Surrogate-model predictions

ML-estimated HSE06 gives a vacant S site in the first coordination shell of the W_i defect in bulk 2H-WS2 (remark: shallow levels aren't counted) a +1/0 charge-state transition energy above the VBM of 0.74 eV.
ML-estimated HSE06 gives a Cr_i interstitial beside Mg in place of one Si atom in 4H-SiC (space group P63mc) (remark: shallow levels aren't counted) a 0/-1 ionization level above the VBM of 2.06 eV.